# Output of a DFT surrogate for real and hypothetical materials (not calculations)

ilmenite-type CaSnO$_{3}$(0001) on orthorhombic Ca$_{2}$SnO$_{4}$(010); ML-r2SCAN+rVV10 with HSE06 band edges; valence band offset (CaSnO$_{3}$ relative to Ca$_{2}$SnO$_{4}$): -0.8 eV